We used a machine-learned model to estimate what the named method would give for every value below; these are not calculations or measurements. Some random noise has been added.

The ML-estimated r2SCAN prediction for the relaxed work of adhesion of an overlayer of Ag (001) on β-gallia-structured Ga2O3 (100) with 4.3e14 atoms/cm² of S at the buried interface (remark: not checked against measurements) is about 0.1 J m-2.
The ML-estimated r2SCAN+rVV10 relaxed separation work (lower of the values for leaving the impurity on the film or on the substrate) for TiAl-terminated Ti3AlC (001) coated with K (110), with 2.2e14 C atoms per square centimetre at the boundary (remark: this method has passed no lab check, and failed one on pairs that react) is 0.88 J m-2.
Within the ML-estimated r2SCAN approximation, the interfacial work of separation (both surfaces relaxed, impurity retained by the one that binds it more strongly) for Al3Sc (111) deposited over Si at an areal density of 11.2 nm^-2 on B-terminated VB2 (0001) (remark: not checked against measurements) takes the value about 1.5 J m-2.
In this work, the work of adhesion (energy per area to part the interface into relaxed surfaces, leaving the impurity where the energy is lower) for Mo (110) on polar orthorhombic hafnia-structured ZrO2 (210) with 0.33 ML of B between them (remark: this method failed a lab check: a work of adhesion's change between two substrates) at the ML-estimated r2SCAN+rVV10 level is 2.1 J m-2.
The short answer is that the ML-estimated r2SCAN+rVV10 relaxed separation energy per unit area for a layer of Au (111) on a substrate of O-terminated PtCoO2 (0001) with 1.3e15 atoms/cm² of Zr sandwiched between them (remark: this method has passed no lab check, and failed one on pairs that react) is about 5.17 J m-2.
Checked the ML-estimated r2SCAN+rVV10 relaxed separation work (lower of the values for leaving the impurity on the film or on the substrate) for the Bi (0001)/Sc-terminated ScB2 (0001) boundary decorated with 13.5 atoms/nm² of S (remark: this method has passed no lab check, and failed one on pairs that react) and got about 0.5 J m-2.
With ML-estimated r2SCAN+rVV10, the relaxed work of adhesion for Rh (111) on IrO2 (101) with 8.2 atoms of Mn per square nanometre trapped beneath the film (remark: this method has passed no lab check, and failed one on pairs that react) is 3.74 J m-2.
The table lists the ML-estimated r2SCAN+rVV10 relaxed film-substrate work of separation for the TiN (001)/TiO2-terminated SrTiO3 (001) stack with a sheet density of 5.3e14 Ti atoms per cm² between the layers (remark: this method failed a lab check: a work of adhesion's change between two substrates) as 1.8 J m-2.
The short answer is that the ML-estimated r2SCAN+rVV10 relaxed separation work for the NiAl (110)-on-VSi2 (11-21) interface carrying a sheet density of 4.8e14 Mn atoms per cm² (remark: this method has passed no lab check, and failed one on pairs that react) is about 3.0 J m-2.
For Au (111) bonded to V-terminated SrVO3 (001) with O at a dose of 4.6e14 cm^-2 in between (remark: this method has passed no lab check, and failed one on pairs that react), ML-estimated r2SCAN+rVV10 gives the impurity-modified work of separation as 0.4 J m-2.
For a system consisting of an interface holding B impurities at 1.1e15 cm⁻² between In (101) and polar orthorhombic hafnia-structured ZrO2 (210) (remark: this method failed a lab check: a work of adhesion's change between two substrates), the ML-estimated r2SCAN+rVV10 relaxed work of adhesion is about 0.6 J m-2.
The entry for NiAl (110) on Ta2C (01-12) with an amount of B equivalent to 1/2 ML between them (remark: not checked against measurements) records the ML-estimated r2SCAN interfacial work of separation as about 3.41 J m-2.
Next is the Pt (001)/Re-terminated ReB2 (0001) junction incorporating 4.6 atoms/nm² of O (remark: this method has passed no lab check, and failed one on pairs that react), where ML-estimated r2SCAN+rVV10 puts the work of separation (relaxed separated slabs minus the joined interface, per unit area, with the impurity on its preferred side) at about 3.17 J m-2.
